# ML estimates for possibly hypothetical materials

Crystal & Symmetry & System & Method & Result \\
\hline
ordered IrSi₀.₂₅Ge₀.₇₅ (011) & Pm & - & an ML model of the study of adsorption in HSE06 (starting from r²SCAN's structures) & adsorption energy of CO by HSE06 -1.7 eV \\
Nb₅Ge₃ (311) & C2/c & - & ML-RPBE & adsorption energy of C by RPBE 1.0 eV \\
HfBe₃Sn₆Te₆ (001) & P1 & - & ML-BEEF-vdW, on RPBE's structures & adsorption energy of H by BEEF-vdW 0.1 eV \\
LiCu₂AsSe₄ (101̄1) & R3c & - & an ML model of the study of adsorption in HSE06 (starting from r²SCAN+rVV10's structures) & adsorption energy of O by HSE06 1.8 eV \\
SbTa6B3Se6 & P-31m & (0001) surface & ML-RPBE & adsorption energy of O by RPBE 2.1 eV \\
Nb₂WGe₂ (201) & P4/mbm & - & ML-DFT-r2SCAN & adsorption energy of N by r2SCAN -1.7 eV \\
TiBiSb6Te10Mo9 & P213 & (100) surface & ML-RPBE & adsorption energy of C by RPBE 3.4 eV \\
Mn₂IrSi₃ (0001) & P6₃/mmc & - & an ML model of the study of adsorption in HSE06+D4 (starting from r²SCAN's structures) & adsorption energy of OH by HSE06+D4 -1.0 eV \\